Task: estimate the ML-r2SCAN+rVV10 result for bilayer ScP2Se7 (remark: this method failed a lab check).
Answer: work of separation 0.247 J m⁻²

Q: What does ML-r2SCAN+rVV10 give for the Al2Ge2O5(OH)4 homobilayer (parent space group 1) (remark: this method failed a lab check)?
A: The work of separation is 0.402 J m⁻².